A fitted model's guesses for possibly hypothetical materials (not calculations)

Formula & Space group & Theory & Total IR intensity [km/mol] \\
\hline
Ba4Na3As2P3Se10 & #11 & ML-DFT (r2SCAN) & 3635 \\
Ag2BeSiSe4 & #64 & ML-DFT (r2SCAN) & 2299 \\
K2SeF6 & #136 & ML-r2SCAN+U and HSE06 & 2508 \\
Be(HF2)2 & #70 & ML-DFT (r2SCAN) & 7165 \\
Ra2Sr2Sb2O & #139 & ML-r2SCAN+rVV10 and r2SCAN & 2857 \\
Ba2LaO3F & #129 & ML-DFT (r2SCAN) & 4736 \\
W2SeS3 & P3m1 & ML-r2SCAN+rVV10 and r2SCAN & 41 \\
Ge2MgNiO6 & R-3 & ML-r2SCAN+U & 6252 \\
Ca3MnTeO6 & #167 & ML-DFT (r2SCAN) & 7560 \\
Sr2Cu2SnO2Se2 & Cm & ML-DFT (r2SCAN) & 4040 \\
MgTaMn2O8 & P1 & ML-r2SCAN+U and HSE06 & 15135 \\
Ga2ZrO5 & Cmcm & ML-DFT (r2SCAN) & 7485 \\
K9Ti2Co5F30 & #186 & ML-r2SCAN+U and HSE06 & 11437 \\
NaY5S8 & #216 & ML-DFT (r2SCAN) & 6863 \\
Sr2SiSe5 & Cm & ML-r2SCAN+rVV10 and r2SCAN & 1535 \\
Sr5Zr3Ti2O15 & #8 & ML-DFT (r2SCAN) & 38639 \\